Crystal	Space group	System	Method	Remark	Result
GaZn4Sr2Si3	P-4m2, No. 115	-	ML-r2SCAN	-	density of states at the Fermi energy 0.215 per eV per atom
Ag4MgGeGa2	R-3m	-	ML-r2SCAN	-	density of states at the Fermi energy 0.289 per eV per atom
RhSr2As2	C2/m, No. 12	-	ML-r2SCAN	-	R(633 nm) 38.1 %
ordered Hf0.5Ti0.5S	P-3m1, No. 164	-	ML-r2SCAN	-	ΔE_f with SOC -1.58 eV/atom
Pt3IrLa8	R-3m, No. 166	-	ML-r²SCAN+rVV10	-	v_t 1.28 km/s
CuWFe2	Fm-3m, No. 225	-	ML-PBEsol	-	energy of the lowest non-ferromagnetic order relative to the ferromagnetic state 1 meV per magnetic atom
zinc oxide	Fm-3m, No. 225	H interstitial	ML-r²SCAN, against HSE06's band edges	-	deepest defect energy level (above the VBM or below the CBM, whichever is closer) 0.115 eV
SbSeS	P21	-	ML-r²SCAN+rVV10 and r²SCAN	-	largest thin-film piezoelectric coefficient e_31,f 0.233 C/m2
IrAs3O9	Cc, No. 9	-	ML-r2SCAN	-	estimated dE_g^dir/d ln V -1.60 eV
HgYI8O	P4/nmm, No. 129	-	ML-r²SCAN+rVV10	-	bulk modulus divided by modulus of rigidity 2.32
Mo3PdO12	P1, No. 1	-	ML-r²SCAN+U	-	magnetic polarization J 0.008 T
Gd6NiSi2	P-62m	-	ML-r2SCAN	-	unscreened intraband plasma energy 2.13 eV
Ti4O5(001)/LaSF(001) junction	-	-	ML-r²SCAN+rVV10	-	interface dipole potential -2.29 eV
HfGa3 on ZnTe(001)	-	-	ML-r²SCAN with HSE06 band edges	this method failed a lab check	hole Schottky barrier 0.84 eV
Al2SeS2	R-3m	-	ML-r²SCAN+rVV10	-	vibrational free energy at 200 K 30.7 meV per atom
ZrFe2Sn2Ge2	P6mm	-	ML-r2SCAN	-	minimum reflectance of the dip 49.9 %
CrZr2Si2C	R-3m, No. 166	-	ML-r2SCAN	-	magnetic moment 0.000 μB/atom
Pb3SrK6F14	P1, No. 1	-	ML-r²SCAN shifted to the HSE06 gap	-	direct contribution to the absorption coefficient at 589 nm 0.0 per μm
BiV3O9	P-1	-	ML-HSE06	-	sub-bandgap reflectance 0.133
BiInB2O6	R-3, No. 148	-	ML-r2SCAN	-	r²SCAN energy gap without spin-orbit interaction 4.07 eV
GaZn4Mg	F-43m, No. 216	-	ML-r2SCAN	-	unscreened intraband plasma energy 8.40 eV
Au3AlSc	I-4, No. 82	-	ML-r2SCAN	-	R(550 nm) 57.4 %
Ni2Pt2Ta	C2/m, No. 12	-	ML-r2SCAN	-	Poisson's ratio 0.343
HfTi2Se	Cmcm	-	ML-r2SCAN	-	interband imaginary permittivity ε″ at 0.75 eV 44.5
V7YAg23KF48	P-1, No. 2	-	ML-r²SCAN+U	-	energy of the lowest non-ferromagnetic order relative to the ferromagnetic state -1 meV per magnetic atom
SnTiCu2	Fm-3m, No. 225	-	ML-r2SCAN	-	resistivity–mean free path product (ρλ) 20.8 ×10⁻¹⁶ Ω m²
AlBeLa3S7	P63, No. 173	Mg on the La site, in the growth limit that most favours this defect	ML-r²SCAN with HSE06 band edges	further charges may be stable	charge-state +1 formation energy (E_F at the VB maximum) 1.26 eV
LaYBiO2	I4mm	-	ML-r2SCAN	-	interband imaginary permittivity ε″ at 5 eV 5.31
In2CrAgSe4	Fmm2, No. 42	-	ML-r²SCAN+rVV10	-	elastic tensor component C33 59 GPa
Cs4PaO4	C2/m	-	ML-r²SCAN+rVV10	-	interband imaginary permittivity ε″ at 1.25 eV 0.72
Ba2PbAmO6	Fm-3m	-	ML-r2SCAN	-	elastic tensor component C44 44.7 GPa
Cd2YbSb2	P-3m1, No. 164	-	ML-r²SCAN+rVV10	-	total DOS at the Fermi energy calculated with SOC 0.420 per eV per atom